# Properties predicted by machine learning for materials that may not exist

[ML-r2SCAN with HSE06 band edges] diamond(001) contacted by Eu (remark: this method failed a lab check): Schottky barrier to the conduction band = 4.22 eV